Estimated by a model fitted to DFT

crystal  space group  case  method  remark  result
Cu2O  Pn-3m  interstitial Mn next to interstitial Na  ML-estimated HSE06  shallow levels aren't counted  (+/0) defect level above the top of the valence band 1.47 eV
quartz (silicon(IV) oxide)  P3221  C–Cr defect pair (C_i–Cr_i)  ML-estimated HSE06  shallow levels aren't counted  (-/2-) defect level above the top of the valence band 7.31 eV
monoclinic zirconium(IV) oxide  -  Zn–H defect pair (Zn_Zr–H_i)  surrogate HSE06  shallow levels aren't counted  (-/3-) defect level above the top of the valence band 4.59 eV
zinc-blende AlAs  F-43m  Hf on Al's site next to Lu on Al's site  ML-estimated HSE06  shallow levels aren't counted  (+/0) defect level above the top of the valence band 1.9 eV
bixbyite diindium trioxide  -  Ca–Zn defect pair (CaIn–ZnIn)  estimated HSE06  shallow levels aren't counted  (0/-) defect level above the top of the valence band 1.35 eV
alpha-aluminum(III) oxide  R-3c  Mo–Cl defect pair (Mo_Al–Cl_i)  ML-HSE06  shallow levels aren't counted  (2-/3-) defect level above the top of the valence band 8.02 eV
wurtzite aluminium nitride  P63mc  As–Li defect pair (As_N–Li_i)  ML-HSE06  shallow levels aren't counted  (4+/3+) defect level above the top of the valence band 0.08 eV
rhombohedral lanthanum aluminium oxide  R-3c  Hf–K defect pair (HfAl–KAl)  ML-predicted HSE06  shallow levels aren't counted  (3+/2+) defect level above the top of the valence band 0.31 eV
monoclinic hafnium(IV) oxide  P21/c  Ti–Cr defect pair (Ti_Hf–Cr_i)  estimated HSE06  shallow levels aren't counted  (+/0) defect level above the top of the valence band 3.31 eV
wurtzite gallium mononitride  -  Cu–Ga defect pair (Cu_i–Ga_i)  ML-HSE06  shallow levels aren't counted  (4+/2+) defect level above the top of the valence band 1.19 eV
A-type lanthanum sesquioxide  -  C–W defect pair (CLa–WLa)  ML-HSE06  shallow levels aren't counted  (3-/4-) defect level above the top of the valence band 4.3 eV
tetragonal strontium titanium trioxide  -  B–Li defect pair (B_Sr–Li_i)  ML-predicted HSE06  shallow levels aren't counted  (3+/2+) defect level above the top of the valence band 0.41 eV